ML estimates for possibly hypothetical materials (not calculations).

With ML-r²SCAN with hybrid band edges, we obtain for a-Ti0.7Sc0.3Se1.85/SiGe (remark: a learned potential made the glass; this method failed a lab check) a conduction band discontinuity (barrier for electrons) of 0.82 eV.